Machine-learning estimates, not calculations

diamond-cubic Ge (Fd-3m), B–Fe complex (BGe–FeGe); ML-estimated HSE06; binding energy Eb for B_Ge⁻¹ + Fe_Ge⁰ -> (B_Ge–Fe_Ge)⁻¹ (> 0 is attractive) 0.04 eV
alpha-Al2O3 (R-3c), C on Al's site next to Fe on Al's site; surrogate HSE06; binding energy Eb for C_Al⁺¹ + Fe_Al⁰ -> (C_Al–Fe_Al)⁺¹ (> 0 is attractive) 0.54 eV
cubic Y₂O₃ (Ia-3), Ga–K complex (Ga_Y–Kᵢ); estimated HSE06; binding energy Eb for Ga_Y⁰ + Kᵢ⁺¹ -> (Ga_Y–Kᵢ)⁺¹ (> 0 is attractive) 0.53 eV
zinc-blende GaAs (F-43m), Te on As's site next to interstitial F; ML-predicted HSE06; binding energy Eb for Te_As⁺¹ + Fᵢ⁻¹ -> (Te_As–Fᵢ)⁰ (> 0 is attractive) 0.44 eV